Surrogate-model predictions

Task: estimate the estimated HSE result for P on O's site next to interstitial Cl in Si2N2O [Cmc21].
Answer: binding energy E$_{b}$ (positive means attraction) for (P$_\text{O}$–Cl$_\text{i}$)′′ formed from P$_\text{O}$′ + Cl$_\text{i}$′ 0.13 eV

Q: What does surrogate HSE give for the aluminum–zirconium complex (Al$_\text{i}$–Zr$_\text{Al}$) in wurtzite AlN?
A: The binding energy E$_{b}$ (positive means attraction) for (Zr$_\text{Al}$–Al$_\text{i}$)$^{••••}$ formed from Zr$_\text{Al}^{•}$ + Al$_\text{i}^{•••}$ is -1.22 eV.